Machine-learning estimates for materials that may not exist

formula	symmetry	functional	result
InSbTe2	R-3m, no. 166	ML-r2SCAN+rVV10	enthalpy of formation -0.21 eV/atom
BaSr3Zr4Se12	Pm	ML-r²SCAN	lattice contribution to the thermal conductivity at 300 K (directional average, single isotope per element, r2SCAN + BTE) 1.25 W/mK